Values estimated by a neural network (not simulated directly)

* Si$_{30.6}$Al$_{7.6}$O$_{40.2}$N$_{21.6}$ glass: ML-r²SCAN (remark: a learned potential made the glass) energy of formation (E$_{form}$) -2.2 eV per atom